Machine-learning estimates for known or invented materials (not calculations).

trigonal AcCuZnP$_2$ in P3m1, no. 156 / ML-HSE06 / predicted VBM–CBM gap: 0.5 eV
C17H17N3 in P-1 / ML-r²SCAN+rVV10 / E$_{form}$: 0.0 eV per atom
Er4HfMgSi4B2 in P-3m1, (10-13) surface / ML-r²SCAN+rVV10 / vacuum work function: 3.8 eV
orthorhombic Sc$_2$Zr$_3$Ge$_5$ in Cmcm, no. 63 / ML-PBEsol / intrinsic resistivity at 300 K: 46 μΩ-cm
triclinic Sr$_5$Ga$_{10}$Si$_{14}$O$_{48}$ in P1, no. 1 / ML-r2SCAN / E$_{form}$: -2.8 eV per atom
tetragonal Ca$_5$Sn$_2$Sb in I4/mcm, no. 140 / ML-r2SCAN (remark: without LO-TO splitting) / highest phonon wavenumber at q = 0 (without LO–TO splitting): 229 cm^-1
hexagonal aluminium telluride (Al$_2$Te$_3$) in P6$_1$, no. 169, (11$\bar{2}$9) slab / ML-r²SCAN+rVV10 / E$_{vac}$ − E$_{VBM}$: 5.5 eV
Cs3TiVO7 in R-3 / ML-r2SCAN / elastic shear modulus: 12 GPa